intermetallic Ca$_2$Rh$_2$La$_7$ (#227) was studied in ML-DFT-HSE06, where its estimated VBM–CBM gap equals 0.0 eV.
VNi2 on SiGe(001) was studied in ML-DFT-r2SCAN, where its interface energy E$_{int}$ equals 0.2 J/m2.
LaAl0.25Sc0.75O3/Ba0.5Sr0.5TiO3 on NdScO3(001) was studied in an ML model of a dielectric-dependent hybrid with spin–orbit coupling (remark: this method failed a lab check), where its conduction band step from LaAl$_{0.25}$Sc$_{0.75}$O$_3$ to Ba$_{0.5}$Sr$_{0.5}$TiO$_3$ equals -2.8 eV.
Within ML-r2SCAN+rVV10, the (100) surface of LaCd (Pmma) is found to have a specific surface energy of 1.0 J/m2.
Within ML-DFT-r2SCAN, the calcium scandium palladium antimonide CaScPd$_5$Sb$_2$ (#123) is found to have an estimated VBM–CBM gap of 0.0 eV.
Within ML-DFT-HSE06, CdMn2UO6 (P1) is found to have a high-frequency dielectric constant of 4.7.
Within ML-r2SCAN+rVV10, TiMnAuP (Cm) is found to have a formation energy per atom of -0.7 eV per atom.
Within ML-DFT-PBEsol, MgV$_2$Ge$_3$Sb$_2$P$_6$ (#121) is found to have a formation energy per atom of -0.2 eV per atom.